Within ML-r²SCAN+U, NiSnTeO6 in P-31c is found to have a largest atom-resolved magnetic moment of 1.7 μB. Mg2SnPd9 in P4/mmm was studied in ML-r2SCAN, where its density ρ equals 10 g/cm3. Within ML-r2SCAN, NbIr2Zn in I4/mmm is found to have a cohesive energy per atom of 6.1 eV per atom. Within ML-r2SCAN, Y12Ta3V3In2N20 in P4/mmm is found to have an elastic stiffness C12 of 102 GPa.